CaV3Fe5O16 in Pnma was studied in ML-r2SCAN+U, where its E$_{form}$ equals -2.14 eV atom⁻¹.

Within ML-DFT-r2SCAN, the RuAl–AlGaN$_{2}$ (0001) interface is found to have an interface energy per unit area of 2.17 J m⁻².